- scandium(III) sulfide (Sc2S3) (Fddd, orthorhombic), (1 0 3) surface plane, from the bulk band edges: ML-HSE06 ionization energy 6.20 eV
- RbSi3BP4(0 0 1) slab (P21/m, monoclinic), from the bulk band edges: ML-r2SCAN+rVV10 ionization energy 2.22 eV
- Mg2GeTe4(0 1 0) slab (Pnma, orthorhombic), from the bulk band edges: ML-r2SCAN ionization energy 5.44 eV
- SrWON2 (P1), (001) surface, from the bulk band edges: ML-r2SCAN ionization energy 4.48 eV
- ZnZrN2(10-11) slab (R-3m, rhombohedral), from the bulk band edges: ML-r2SCAN ionization energy 4.60 eV
- LiSm2YTe5 (C2/m), (001) surface, from the bulk band edges: ML-HSE06 (remark: 4f levels left out) ionization energy 4.82 eV
- BeGa2Te2(1 0 3) slab (I41/amd, tetragonal), from the bulk band edges: ML-HSE06 ionization energy 4.79 eV
- SrSi2O5(10-10) slab (P63, hexagonal), from the bulk band edges: ML-r2SCAN ionization energy 7.13 eV
- Zn2SnGeSb4(2 1 1) slab (I-4, tetragonal), from the bulk band edges: ML-r2SCAN+rVV10 ionization energy 4.55 eV
- LiNb3O8 (P-3), (0001) surface, from the bulk band edges: ML-r2SCAN ionization energy 8.44 eV
- TiGeO4 (Cmmm), (010) surface, from the bulk band edges: ML-r2SCAN ionization energy 7.78 eV
- SrMgSn(PO4)2 (P-1), (12-2) surface, from the bulk band edges: ML-r2SCAN ionization energy 6.60 eV
- SrCaSi(0 0 1) slab (Pnma, orthorhombic), from the bulk band edges: ML-r2SCAN ionization energy 2.49 eV
- YNiB3O7(2 2 1) slab (Cmme, orthorhombic), from the bulk band edges: ML-r2SCAN+U ionization energy 7.09 eV
- ScAlN2(1 1 0) slab (Pmc21, orthorhombic), from the bulk band edges: ML-HSE06 ionization energy 4.94 eV
- Pb4Se3S(1 -1 2) slab (P-1, triclinic), from the bulk band edges: ML-HSE06 ionization energy 4.78 eV